compound; symmetry; method; remark; highest zone-center phonon [cm⁻¹]
InAg5F8; I-4; ML-r2SCAN; without LO-TO splitting; 438
SnZrPt2; Fm-3m; ML-r2SCAN; without LO-TO splitting; 158
Mg3Al4Zn3Ge6; Pnma; ML-r2SCAN; without LO-TO splitting; 327
Ga4BiAgTe8; C2; ML-r²SCAN+rVV10; without LO-TO splitting; 217
SO3; P2_1/c; ML-r²SCAN+U; without LO-TO splitting; 1475
BiMnO5P; P-1; ML-r²SCAN+U; without LO-TO splitting; 1062
Be2Cd3Si3Sn2P10; P-1; ML-r2SCAN; without LO-TO splitting; 557
Au3Mg; Pmmn; ML-r2SCAN; without LO-TO splitting; 213
Sr2FeF6; P-1; ML-r²SCAN+U+rVV10; without LO-TO splitting; 442
NaAgIn2S4; Imma; ML-r2SCAN; without LO-TO splitting; 302
Al2GaP3; Cc; ML-r²SCAN+rVV10; without LO-TO splitting; 453
In2GeSe; I4_1/amd; ML-r2SCAN; without LO-TO splitting; 191
W2EuCsO8; C2/c; ML-r2SCAN; without LO-TO splitting; 934
RbYSe2O6; Pa-3; ML-r2SCAN; without LO-TO splitting; 872
CaUO4; P21/c; ML-r2SCAN; without LO-TO splitting; 777
Be2Si2Bi3P; C2; ML-r²SCAN+rVV10; without LO-TO splitting; 542
Li3VO4·6H2O; R3; ML-r2SCAN; without LO-TO splitting; 3419
Sr2AgBiO6; P21/c; ML-r2SCAN; without LO-TO splitting; 622
NaAsTeO6; P-31c; ML-r2SCAN; without LO-TO splitting; 732
K5P8S12N3; I4/m; ML-r²SCAN+rVV10; without LO-TO splitting; 1023
Hf3Rb2OF12; R-3m; ML-r2SCAN; without LO-TO splitting; 675
CaLaP7O20; C2/c; ML-r2SCAN; without LO-TO splitting; 1387
CoSr2Ge2O7; P-42_1m; ML-r²SCAN+U; without LO-TO splitting; 853
GaZn3Mg5PuO12; P2_1/m; ML-r2SCAN; without LO-TO splitting; 679